These calculated values have been blurred a little, so none is exact

Task: estimate the approximate HSE06 result for N substituting for O beside B replacing a Si atom in alpha-quartz SiO2 (remark: B_Si–N_O(+3) may not be converged; B_Si–N_O(+2) has rearranged away from the named sites; the host may rearrange around B_Si–N_O(+2); the host may rearrange around B_Si–N_O(+3)).
Answer: +3/+2 ionization level above the VBM 0.32 eV

Q: What does approximate HSE06 give for S replacing a C atom paired with S substituting for C in 4H-SiC (P63mc) (remark: S_C–S_C(+4) may not be converged)?
A: The binding energy (positive if they attract) (S_C(+2) + S_C(+2) → S_C–S_C(+4)) is -1.91 eV.

Task: estimate the approximate r2SCAN result for the Cr interstitial in the +1 charge state in WS2 (bulk 2H, unpaired electrons: 5).
Answer: kinetic barrier to long-range diffusion (within the (0 0 1) plane) 0.64 eV

Task: estimate the approximate HSE06 result for one Mg atom in place of a host In atom as a nearest neighbour of the C_P substitutional defect in ZB InP (remark: the host may rearrange around C_P–Mg_In(+2)).
Answer: charge-conserving binding energy for C_P(-1) + Mg_In(-1) + 4 h⁺ → C_P–Mg_In(+2) 0.56 eV

Q: What does approximate HSE06 give for a complex of substitutional C on the O sublattice and Ti at a Ga site in β-Ga2O3 (remark: C_O–Ti_Ga(+6) has rearranged away from the named sites; C_O–Ti_Ga(+6) may not be converged; the host may rearrange around C_O–Ti_Ga(+5); C_O–Ti_Ga(+5) may not be converged; the host may rearrange around C_O–Ti_Ga(+6))?
A: The +6/+5 charge-state transition energy above the VBM is 1.28 eV.

Q: What does approximate HSE06 give for a complex of Li replacing a Ga atom and Si at a Ga site in wurtzite GaN?
A: The binding energy, neutral complex from neutral partners is 3.71 eV.

Task: estimate the approximate HSE06 result for a complex of Sr on the La site and Y in place of one La atom in hexagonal La2O3.
Answer: neutral binding energy 0.7 eV

Task: estimate the approximate r2SCAN result for O(i) in TaN (WC-type) (remark: In r2SCAN a form with the displaced host atom further from the guest, or the host further rearranged, lies up to 2.0 eV below the lowest compact form).
Answer: activation energy for migration (along [0 0 1]) 4.34 eV